| formula | symmetry | method | ε_s |
|---|---|---|---|
| tetragonal Ag2CdSiSe4 | I-4, No. 82 | ML-r2SCAN | 10 |
| BaSn(SbO4)2 | P1 | ML-r2SCAN | 11 |
| MnF2 | P-3m1 | ML-r²SCAN+U+rVV10 and PBEsol+U | 7 |
| orthorhombic SnV2O5 | Pmmn, No. 59 | ML-r²SCAN+U and HSE06 | 12 |
| MgZrO3 | R-3 | ML-PBE0 | 15 |
| TlAlBr4 | P2/c | ML-r²SCAN and r²SCAN+rVV10 | 9 |
| monoclinic CsRuV2O8 | C2/m, No. 12 | ML-r²SCANh | 13 |
| Mg5CaS6 | C2/m | ML-r²SCAN and PBEsol+U | 15 |
| AgInSiSe4 | I-4 | ML-r²SCAN and r²SCAN+rVV10 | 10 |
| Li3GeS2 | P-3m1 | ML-r2SCAN | 18 |
| TbInTeSeO6F2 | Pnma | ML-r2SCAN | 10 |
| kesterite Ag2ZnSiSe4 | - | ML-r²SCAN+rVV10 | 10 |